Values estimated by a neural network (not calculations).

In₂WO₅(O₂) (P4/nmm) was studied in ML-r2SCAN+rVV10, where its formation energy from the elements equals -1.62 eV per atom.
Within ML-DFT (r2SCAN), a-Ca–Zr–B (59 at.% Ca, 22 at.% Zr and 19 at.% B) (remark: a learned potential made the glass) is found to have a dens. of 2.40 g/cm^3.